Surrogate-model predictions

crystal & functional & remark & result \\
\hline
hexagonal Zr3Al3C5(0001)/orthorhombic Sb2Se3(100) junction & estimated r2SCAN+rVV10 & this method failed a lab check: work of separation & work of interfacial separation 1.5 J m⁻² \\
orthorhombic YSi(001)/face-centered cubic Rh(111) junction & estimated r2SCAN+rVV10 & - & work of interfacial separation 3.7 J m⁻² \\
ζ-Fe2N-type V2C(110)/monoclinic ScNbO4(010) junction & estimated r2SCAN+rVV10 & this method failed a lab check: work of separation & work of interfacial separation 2.3 J m⁻² \\
orthorhombic Sr2Ta2O7(010)/trigonal Si3N4(10-10) junction & estimated r2SCAN+rVV10 & - & work of interfacial separation 2.1 J m⁻² \\
rhombohedral SrCN2(01-12)/orthorhombic Sb2S3(100) junction & estimated r2SCAN+rVV10 & - & work of interfacial separation 0.4 J m⁻² \\
W(110) on Mo-ended Mo3Si(110) (A15 structure) & estimated r2SCAN+rVV10 & this method has passed no lab check, and failed one on pairs that react & work of separation (WoS) 5.2 J m⁻² \\
B1 ErAs(100)/tetragonal TiSb2(110) junction & estimated r2SCAN+rVV10 & - & work of interfacial separation 1.1 J m⁻² \\
tetragonal BaTiO3(110)/cubic Rb2PtCl6(110) junction & estimated r2SCAN+rVV10 & - & work of interfacial separation 0.3 J m⁻² \\